The following values are all machine-learning estimates of the named functional's results, rather than calculations or measurements. Some random noise has been added.

Applied to 1L-MoSe₂ with C at a site normally held by Se sitting right next to Ca at a site normally held by Mo, ML-predicted HSE gives the defect-pair binding energy (all species neutral, positive for attraction) as about 1.0 eV.
For Ga on a host lattice site located at the Si(001)/a-Al₂O₃ boundary (remark: an idealized interface; a learned potential made the glass), the ML-predicted r²SCAN segregation energy (negative when the best interface site is more stable than a site inside the semiconductor) is -0.04 eV.
Estimated association energy (neutral pair from neutral constituents, energy cost of separating the pair) for a B–Zr defect pair (B_Ti–Zr_i) in anatase TiO2 (I4_1/amd, #141) (ML-predicted HSE): 5.4 eV.
Within the ML-predicted r²SCAN approximation, the segregation energy for a single P atom replacing Si at an interface site in the Cu (fcc)/Si(001) stack (remark: an idealized interface) takes the value about -1.08 eV.
For the Se_O–Bi_O complex in alpha-aluminum oxide (#167), ML-predicted HSE gives the pair binding energy (> 0 is attractive) for neutral defects as 0.5 eV.
When interstitial H next to interstitial W in zinc-blende InP (F-43m) is treated with ML-predicted HSE, the pairing energy (neutral pair from neutral constituents, positive = bound) is 1.9 eV.
At the ML-predicted HSE level, the E_bind (positive = bound) for neutral pair from neutral constituents for Be on C's site next to Mn on C's site in diamond (C) is about 2.43 eV.
The table lists the ML-predicted HSE association energy (neutral defects, > 0 is attractive) for Hf on Si's site next to Ni on Si's site in diamond cubic Si (Fd-3m) as about 1.8 eV.
If you need the film-substrate work of separation (including relaxation, with the impurity remaining on the surface where it is more stable) for W(110) on MoN(10-11) (δ-MoN type) with Cl at 11.6 atoms per nm² trapped beneath the film (remark: this method has passed no lab check, and failed one on pairs that react), ML-predicted r2SCAN+rVV10 gives 1.5 J/m².
Turning to S on the Si sublattice at the buried interface of Sn-covered Si(001) (remark: an idealized interface), the ML-predicted r²SCAN segregation energy (dopant energy at the best interface site minus that inside the semiconductor) amounts to -2.4 eV.
For the first-neighbour pair formed by an extra C atom on the monolayer and Sb at a site normally held by Mo in 1L-MoTe₂, the ML-predicted HSE defect binding energy (pair and separate parts all uncharged, positive means bound) is 1.2 eV.
Next is Al on a host lattice site at the boundary between Si(001) and a film of Zr₅Ge₃ (remark: an idealized interface), where ML-predicted r²SCAN puts the segregation energy per atom (most stable interface position minus a position inside the semiconductor) at about -1.97 eV.
The ML-predicted r²SCAN number for the dopant segregation energy of substitutional B at the SiGe(001) face beneath a layer of a-Hf₀.₉Si₀.₁O₁.₄₅N₀.₃₆ (remark: an idealized interface; a learned potential made the glass) is -0.9 eV.
In the ML-predicted HSE description of Ru on Ge's site next to Ru on Ge's site in zinc-blende SiGe (F-43m, an ordered alloy), the association energy for neutral defects (> 0 is attractive) is 0.4 eV.
Modelling V_As-Cl_As in cubic gallium(III) arsenide with ML-predicted HSE, one finds that the pairing energy (positive = bound) for neutral defects is 2.1 eV.
